Estimates, from a fitted model

Columns: ML-estimated atomic volume [Å³]; ML-estimated enthalpy of formation from the elements [eV/atom]
Cs3VNO8 = 19.12, -1.55
BiSr2AsO6 = 15.87, -2.30
K3CrC6Ir6 = 17.10, -0.03
Ag2PdF6 = 14.19, -1.32
Ba2Y5S2 = 32.3, -1.10
sodium hexafluoroindate = 13.57, -2.94
Sr7Dy2Sn3O16 = 14.78, -2.99
GaSe3I3 [I4132] = 35.8, -0.31